Neural-network predictions for known or invented materials (not calculations).

When an In0.125Ga0.875As0.125Sb0.875/In0.875Ga0.125As0.6875Sb0.3125 heterostructure, pseudomorphic on InP(001) is calculated with ML-HSE06 with spin–orbit coupling (remark: this method failed a lab check), the valence band offset ΔE_v (positive if lower in In0.875Ga0.125As0.6875Sb0.3125) is 0.28 eV.
When a Ga0.1875Al0.8125N/In0.1875Al0.375Ga0.4375N heterostructure, pseudomorphic on AlN(10−10) is calculated with ML-HSE06 with spin–orbit coupling (remark: this method failed a lab check), the valence band offset ΔE_v (positive if lower in In0.1875Al0.375Ga0.4375N) is -0.71 eV.
We ran ML-HSE06 with spin–orbit coupling on an In0.75Ga0.25As0.4375P0.5625/InP0.5625As0.4375 heterostructure, pseudomorphic on InP(001) (remark: this method failed a lab check) and found that its valence band offset ΔE_v (positive if lower in InAs0.4375P0.5625) is -0.05 eV.
We ran ML-HSE06 with spin–orbit coupling on Zn0.875Cd0.125Te/In0.4375Al0.5625As on GaSb(001) (remark: this method failed a lab check) and found that its valence band offset ΔE_v (positive if lower in In0.4375Al0.5625As) is 0.04 eV.